Within ML-r²SCAN, BaF10Pt2 (C2/c) is found to have an electron effective mass m* of 3.9 mₑ. Within ML-r²SCAN, AgCuHgS4Si (I-4) is found to have an electron effective mass m* of 0.172 mₑ. Be2GeMn3Se6 (P-1) was studied in ML-r2SCAN+rVV10, without spin-orbit coupling, over all directions, where its electron effective mass m* equals 1.29 mₑ. Cr8MgMn3O16 (P-4m2) was studied in ML-r2SCAN+U, where its electron effective mass m* equals 1.00 mₑ.